| Compound | Theory | Remark | Result |
|---|---|---|---|
| interface of GaSb0.75As0.25 with AlSb0.5As0.5 grown on In0.49Ga0.51As(110) | ML-HSE06 with spin–orbit coupling | this method failed a lab check | ΔE_v (GaAs0.25Sb0.75 relative to AlAs0.5Sb0.5) 0.73 eV |
| interface of MgTe0.125S0.875 with Zn0.5625Mg0.4375S0.0625Se0.6875Te0.25 grown on Ge(110) | ML-HSE06 with spin–orbit coupling | this method failed a lab check | ΔE_v (MgS0.875Te0.125 relative to Zn0.5625Mg0.4375S0.0625Se0.6875Te0.25) -0.85 eV |
| interface of Ge with Ge grown on AlAs(001) | ML-HSE06 with spin–orbit coupling | this method failed a lab check | ΔE_v (first layer relative to the second layer) 0.00 eV |
| interface of ZnS0.0625Se0.9375 with In0.375Al0.5Ga0.125As0.25P0.75 grown on GaAs(001) | ML-HSE06 with spin–orbit coupling | this method failed a lab check | ΔE_v (ZnSe0.9375S0.0625 relative to In0.375Al0.5Ga0.125As0.25P0.75) -0.36 eV |
| Al0.1875Ga0.8125N/In0.25Al0.3125Ga0.4375N on GaN(10−10) | ML-HSE06 with spin–orbit coupling | this method failed a lab check | ΔE_v (Al0.1875Ga0.8125N relative to In0.25Al0.3125Ga0.4375N) -0.12 eV |
| HgSe/GaSb on GaSb(110) | ML-HSE06 with spin–orbit coupling | this method failed a lab check | ΔE_v (HgSe relative to GaSb) -0.73 eV |
| interface of Cd0.625Zn0.375Se with Mg0.625Hg0.375S grown on InP(001) | ML-HSE06 with spin–orbit coupling | this method failed a lab check | ΔE_v (Zn0.375Cd0.625Se relative to Hg0.375Mg0.625S) 0.62 eV |
| interface of Cd0.5Zn0.5Te with Mg0.5625Zn0.4375Te grown on CdTe(001) | ML-HSE06 with spin–orbit coupling | this method failed a lab check | ΔE_v (Zn0.5Cd0.5Te relative to Zn0.4375Mg0.5625Te) 0.38 eV |
| interface of Hg0.5625Cd0.0625Mg0.375Te with In0.25Al0.75As0.125Sb0.875 grown on MgTe(001) | ML-HSE06 with spin–orbit coupling | this method failed a lab check | ΔE_v (Hg0.5625Cd0.0625Mg0.375Te relative to In0.25Al0.75As0.125Sb0.875) -0.35 eV |
| MgS0.75Te0.25/In0.8125Ga0.1875P on AlSb(001) | ML-HSE06 with spin–orbit coupling | this method failed a lab check | ΔE_v (MgS0.75Te0.25 relative to In0.8125Ga0.1875P) -0.87 eV |
| interface of GaSb with AlSb0.75As0.25 grown on InP0.8125Sb0.1875(001) | ML-HSE06 with spin–orbit coupling | this method failed a lab check | ΔE_v (GaSb relative to AlAs0.25Sb0.75) 0.65 eV |
| interface of Hg0.625Zn0.1875Cd0.1875S0.125Se0.875 with In0.125Ga0.875As0.25Sb0.75 grown on InSb(001) | ML-HSE06 with spin–orbit coupling | this method failed a lab check | ΔE_v (Hg0.625Zn0.1875Cd0.1875S0.125Se0.875 relative to In0.125Ga0.875As0.25Sb0.75) -0.65 eV |